Surrogate-model predictions

- film of cubic LiGa(111) on cubic TiN(100): ML-estimated r2SCAN+rVV10 separation work 1.17 J/m2
- Co(0001) deposited on Na₂O(111) (antifluorite type): ML-estimated r2SCAN+rVV10 (remark: this method failed a lab check: a work of adhesion's change between two substrates) ideal work of separation (W_sep) 0.63 J/m2
- film of cubic Pt(110) on cubic SrPd₂(100): ML-estimated r2SCAN+rVV10 separation work 3.46 J/m2
- P-3m1 MgCl2(0001) on Fdd2 Ba3P4(100): ML-estimated r2SCAN+rVV10 separation work 0.18 J/m2